# Machine-learning estimates for real and hypothetical materials (not simulated directly)

According to ML-HSE06, Al₄Cs₈F₂₂LiRb [P-6m2] has an estimated band-gap energy of 8.67 eV.
At the ML-HSE06 level, CaMg₈O₁₆Sr₇ [Pm-3m] shows an estimated band-gap energy of 4.12 eV.
At the ML-HSE06+D3 level, FSbSr₂ [Pbca] shows an estimated band-gap energy of 1.79 eV.
According to ML-HSE06, LaO₂Si₃ [P-3m1] has an estimated band-gap energy of 1.31 eV.
At the ML-HSE06 level, Br₂₄Cs₃Li₄RbTh₄ [C2] shows an estimated band-gap energy of 4.94 eV.
At the ML-HSE06 level, As₄Ba₈Fr₆Hg₃Sb₆ [P-1] shows an estimated band-gap energy of 1.00 eV.
At the ML-HSE06 level, Sc3GaSe2O4 [I4/mmm] shows an estimated band-gap energy of 1.57 eV.
At the ML-HSE06 level, Hg₂Li₄O₃ [C2/m] shows an estimated band-gap energy of 1.99 eV.
According to ML-HSE06, Ag₆CuO₁₂ [R-3] has an estimated band-gap energy of 0.00 eV.
At the ML-HSE06 level, HoNb₃O₆ [P6₃22] (remark: 4f levels left out) shows an estimated band-gap energy of 2.15 eV.
According to ML-HSE06, AgMg₃O₁₂P₃Pd [Imma] has an estimated band-gap energy of 2.50 eV.
According to ML-DD-r2SCANH with spin-orbit coupling, Ba₁₆HfPt₇S₃₂ [P1] has an estimated band-gap energy of 2.19 eV.
According to ML-HSE06+D3, Zn3ZrS5 [Pmma] has an estimated band-gap energy of 1.45 eV.
At the ML-HSE06 level, Fe₃Ir₂Mn₂ [R-3m] shows an estimated band-gap energy of 0.00 eV.
At the ML-HSE06 level, Cl₆IrNaRb₂ [P-3m1] shows an estimated band-gap energy of 3.55 eV.
At the ML-HSE06 level, CsFH₃O₃P [P2₁/c] shows an estimated band-gap energy of 7.92 eV.
At the ML-HSE06 level, Cr₃Ni₆Rh₂ [P-1] shows an estimated band-gap energy of 0.00 eV.
At the ML-HSE06 level, Al5Sb4P [P21] shows an estimated band-gap energy of 1.80 eV.
At the ML-HSE06 level, Ag₂BaCaSb₂ [C2/c] shows an estimated band-gap energy of 0.37 eV.
At the ML-HSE06 level, As₂K₃Sm [Ibam] (remark: 4f levels left out) shows an estimated band-gap energy of 1.53 eV.
At the ML-HSE06 level, Cs4RbKBi2 [P-6m2] shows an estimated band-gap energy of 0.30 eV.
According to ML-HSE06, Ba₂CoO₆Ru [P-1] has an estimated band-gap energy of 2.16 eV.
According to ML-DD-r2SCANH with spin-orbit coupling, NiAlSbTe [P21/c] has an estimated band-gap energy of 0.66 eV.
According to ML-HSE06, AgAs4Se7 [Pmn21] has an estimated band-gap energy of 0.00 eV.